# A fitted model's guesses for possibly hypothetical materials

We ran ML-r²SCAN on AlCa7P2 [I4/mmm, tetragonal] and found that its incompressibility is 36.7 GPa.

When Mg2ZnP2 [I-42d] is calculated with ML-HSE06 with spin-orbit coupling where it matters, averaged at 300 K, over all directions, the average hole effective mass (HSE06) is 0.59 m0.

When amorphous 73TeO2·27BaO is calculated with ML-r²SCAN (remark: a learned potential made the glass), the εs is 16.8.

When Sn2Nb5Y2Ba9O26 [Fm-3m, cubic] is calculated with ML-r²SCAN, the E_f is -3.06 eV/atom.

We ran ML-r2SCAN+rVV10 with HSE06 band edges on a sulfur self-interstitial in GeS2 [P63/mmc, hexagonal] (growth conditions giving the lowest defect formation energy) (remark: further charges may be stable) and found that its formation energy (EF = Eg/2) is 1.13 eV.

We ran ML-r²SCAN on MgBa2 [Pnma, orthorhombic] and found that its intraband plasma frequency is 1.56 eV.

We ran ML-RPBE on the (10-1) surface of YMg11Ni [C2/m] and found that its DFT (RPBE) adsorption energy for H* is -0.39 eV.

When Hf6S7 [R-3] is calculated with ML-r²SCAN, the estimated E_gap is 0.00 eV.

When a substitutional lanthanum impurity at the calcium site in BiCa3As [Pmmn, orthorhombic] is calculated with ML-r2SCAN+rVV10 with HSE06 band edges (remark: further charges may be stable), the (+1/0) thermodynamic transition level above the valence band edge is 1.12 eV.

We ran ML-r²SCAN on amorphous 57.5SiO2·27.6MgO·8La2O3·6.9Al2O3 (remark: a learned potential made the glass) and found that its estimated band gap Eg including band-tail states is 4.37 eV.

When ordered PbZr0.2Hf0.8O3 [Cmm2, orthorhombic] is calculated with ML-HSE, the electronic part of the relative permittivity (εel) is 5.10.

When MgHf2Ir2 [P4/mbm] is calculated with ML-r²SCAN, the intraband plasma frequency is 3.99 eV.

We ran ML-HSE on Be3MgO4 [P-62c, hexagonal] and found that its estimated E_gap is 6.59 eV.

When the junction between La0.5Bi0.5Al0.75Sc0.25O3 and SrZr0.75Ti0.25O3 (substrate: K0.5Na0.5TaO3(001)) is calculated with an ML model of a dielectric-dependent hybrid+SOC (remark: this method failed a lab check), the conduction-band edge of SrZr0.75Ti0.25O3 above that of La0.5Bi0.5Al0.75Sc0.25O3 is 0.06 eV.

When MnK2GeF6 [R-3, rhombohedral] is calculated with ML-r2SCAN+U (remark: without LO-TO splitting), the highest phonon wavenumber at q = 0 (without LO–TO splitting) is 469 cm-1.

When a neutral germanium vacancy in Li2GeVSe4 [I-42m, tetragonal] (in the germanium-rich limit) is calculated with ML-r²SCAN, the energy of formation is 1.63 eV.

When MoY2CaO6 [P1, triclinic] is calculated with ML-HSE, the estimated E_gap is 2.03 eV.

We ran ML-r²SCAN on a (321) slab of ordered GaScSb1.6As0.4 [P2, monoclinic] and found that its E_surf is 0.65 J m⁻².

When Pm-3m Ni3Si(110) on P21/c TaON(100) is calculated with ML-r2SCAN+rVV10 (remark: this method failed a lab check), the work of separation W_sep is 2.23 J m⁻².

We ran ML-r²SCAN on Ni2Ga3 on a GaP (110) substrate and found that its interfacial energy is 1.20 J m⁻².

We ran ML-r²SCAN on ordered MgSn0.5Si0.5N2 [Pmn21, orthorhombic] and found that its r2SCAN electronic dielectric constant is 4.77.

We ran ML-r2SCAN+rVV10, averaged at 300 K on ZrMnI6 [P-31c, trigonal] and found that its avg. mh* is 2.88 m0.

We ran ML-r2SCAN+rVV10 on R-3m KErS2(0001) on P63/mmc Al5C3N(0001) (remark: this method failed a lab check) and found that its work of separation W_sep is 0.20 J m⁻².

When a largely disordered NiSc/a-HfO2 stack is calculated with ML-r²SCAN (remark: a learned potential made the glass), the work per unit area to separate the interface without relaxation is 4.15 J m⁻².